Surrogate-model predictions

| Formula | Theory | Remark | Work per unit area to separate the interface into two free surfaces [J m-2] |
|---|---|---|---|
| film of B2 YAg(100) on perovskite YScO3(100) | surrogate r2SCAN+rVV10 | this method failed a lab check: work of separation | 1.84 |